{"compound": "Zr5Zn3", "space_group": "P4/mmm", "method": "ML-DFT (r2SCAN)", "spin-orbit-corrected cohesive energy E_coh [eV/atom]": 4.28}
{"compound": "Cs6Sc4Ga2Sb6S3", "space_group": "I4/mmm", "method": "ML-r2SCAN+rVV10", "spin-orbit-corrected cohesive energy E_coh [eV/atom]": 3.61}
{"compound": "Au8Al3", "space_group": "R-3c", "method": "ML-DFT (r2SCAN)", "spin-orbit-corrected cohesive energy E_coh [eV/atom]": 3.87}
{"compound": "Ge2In2Sn3", "space_group": "Cmmm", "method": "ML-DFT (r2SCAN)", "spin-orbit-corrected cohesive energy E_coh [eV/atom]": 2.88}